Neural-network predictions for known or invented materials.

Calculations on Sc2Pd3Si2 [C2/m] with ML-r2SCAN yield an imaginary part of the interband dielectric function at 1 eV of 29.3.
Calculations on Rb₃Mn₂F₇ [I4/mmm] with ML-r2SCAN+rVV10 yield a total magnetic moment per atom of 0.000 μB/atom.
With ML-r2SCAN, we obtain for Cs4RbReO6 [P-1] an atomisation energy per atom including spin-orbit effects of 4.12 eV per atom.
Calculations on PdS2I4Br2 [P-1] with ML-r2SCAN+rVV10 shifted to the HSE06 gap yield an estimated offset of the absorption onset above the band gap of 0.290 eV.
Calculations on LaNi₄Pd [Cmmm] with ML-r2SCAN+rVV10 yield a magnitude of the spin polarization at the Fermi level of 54.7 %.
Calculations on Ba₂Ge₄Pd₂PtRh [P1] with ML-r2SCAN yield a 550 nm reflectance of 49.6 %.
Calculations on Rh on Zn's site in TiZn7O16 [Immm] with ML-r2SCAN, against HSE06's band edges yield an energy separation between the deepest defect level and the nearest band edge of 1.54 eV.
With ML-r2SCAN, we obtain for ScRuSr₄ [Pbam] a sound velocity vT (shear mode) of 1.77 km s⁻¹.